A fitted model's guesses (not first-principles results).

[ML-r2SCAN+rVV10] FrCaInCl6 (P-31c): estimated least direct gap with spin-orbit coupling = 4.49 eV
[ML-r2SCAN with HSE06 band edges] 4H-SiC(000-1) contacted by TiZn2 (remark: this method failed a lab check): hole barrier = 1.78 eV
[ML-r2SCAN+rVV10 and r2SCAN] Cd3Te2Se (Cc, monoclinic): electron polaron binding = 6 meV
[ML-DFT-r2SCAN] Ge3IrO8 (Immm), at 300 K: median lifetime (heat carriers) = 16.4 ps